ML-estimated in-plane lattice constant of Cs2TaBr6 (Fm-3m) is 10.56 Å at RT.
At room temperature, Sr0.3Cd0.7O2 [I4/mmm, #139] has an ML-estimated a-axis lattice constant of 6.03 Å.
Near room temperature, the ML-estimated a-axis length of CaSi2C2 (P4/mbm, #127) is 4.967 Angstrom.
The ML-estimated cell parameter a of InAs2Co [F-43m, #216] has a value of 6.97 ångströms.
The ML-estimated lattice constant a of LiN3(H2S) (P63/mcm, #193) has a value of 8.60 Angstrom.